Al0.125Ga0.875As0.5625P0.4375/Cd0.9375Mg0.0625S0.9375Se0.0625 interface on a (110) InP substrate by ML-HSE06 with spin–orbit coupling (remark: this method failed a lab check) -> valence-band edge of the first layer above that of the second layer 1.36 eV
In0.3125Ga0.6875As/In0.5625Al0.25Ga0.1875P on GaAs(001) by ML-HSE06 with spin–orbit coupling (remark: this method failed a lab check) -> valence-band edge of the first layer above that of the second layer 0.72 eV
InGaP (In fraction 0.9375)/InAlAs (In fraction 0.4375) interface on a (001) In0.625Al0.375P substrate by ML-HSE06 with spin–orbit coupling (remark: this method failed a lab check) -> valence-band edge of the first layer above that of the second layer -0.17 eV
In0.1875Al0.8125As/Si0.5Ge0.375Sn0.125 on Si0.5Ge0.5(001) by ML-HSE06 with spin–orbit coupling (remark: this method failed a lab check) -> valence-band edge of the first layer above that of the second layer -0.74 eV
Al0.9375Ga0.0625As0.8125P0.1875/Al0.75Ga0.25As0.75P0.25 interface on a (110) GaAs substrate by ML-HSE06 with spin–orbit coupling (remark: this method failed a lab check) -> valence-band edge of the first layer above that of the second layer -0.09 eV
In0.5Al0.5As/Al0.875Ga0.125As0.3125Sb0.6875 on InP(110) by ML-HSE06 with spin–orbit coupling (remark: this method failed a lab check) -> valence-band edge of the first layer above that of the second layer -0.56 eV
AlGaAs (Al fraction 0.8125)/AlAsP (P fraction 0.625) interface on a (001) GaAs substrate by ML-HSE06 with spin–orbit coupling (remark: this method failed a lab check) -> valence-band edge of the first layer above that of the second layer 0.32 eV
InAlAs (In fraction 0.5625)/InP interface on a (110) InAs substrate by ML-HSE06 with spin–orbit coupling (remark: this method failed a lab check) -> valence-band edge of the first layer above that of the second layer 0.18 eV
AlGaAs (Al fraction 0.375)/InAlP (In fraction 0.6875) interface on a (110) GaAs substrate by ML-HSE06 with spin–orbit coupling (remark: this method failed a lab check) -> valence-band edge of the first layer above that of the second layer 0.32 eV
SiGe (Ge fraction 0.1875)/SiGe (Ge fraction 0.375) interface on a (001) Si0.75Ge0.25 substrate by ML-HSE06 with spin–orbit coupling (remark: this method failed a lab check) -> valence-band edge of the first layer above that of the second layer -0.17 eV
Ge/Al0.3125Ga0.6875As0.4375P0.5625 interface on a (110) Ge substrate by ML-HSE06 with spin–orbit coupling (remark: this method failed a lab check) -> valence-band edge of the first layer above that of the second layer 0.98 eV
In0.125Al0.75Ga0.125As/AlAs interface on a (001) GaAs substrate by ML-HSE06 with spin–orbit coupling (remark: this method failed a lab check) -> valence-band edge of the first layer above that of the second layer 0.21 eV
Al0.8125Ga0.1875As0.9375P0.0625/In0.5Al0.5As on GaAs(001) by ML-HSE06 with spin–orbit coupling (remark: this method failed a lab check) -> valence-band edge of the first layer above that of the second layer -0.37 eV
In0.0625Al0.9375As0.3125P0.6875/In0.3125Al0.5Ga0.1875As0.25P0.75 on In0.625Ga0.375As0.4375P0.5625(001) by ML-HSE06 with spin–orbit coupling (remark: this method failed a lab check) -> valence-band edge of the first layer above that of the second layer -0.12 eV
AlAs0.125Sb0.875/In0.875Al0.125As on InAs(001) by ML-HSE06 with spin–orbit coupling (remark: this method failed a lab check) -> valence-band edge of the first layer above that of the second layer 0.19 eV
Zn0.5625Cd0.4375Se0.375Te0.625/In0.6875Ga0.3125As0.25P0.75 interface on a (110) GaAs0.25Sb0.75 substrate by ML-HSE06 with spin–orbit coupling (remark: this method failed a lab check) -> valence-band edge of the first layer above that of the second layer 0.00 eV